If I recall correctly, CdSO3 has an ML-estimated highest phonon frequency of 960 cm⁻¹.

If I recall correctly, WC2O2Bi2 has an ML-estimated highest phonon frequency of 1400 cm⁻¹.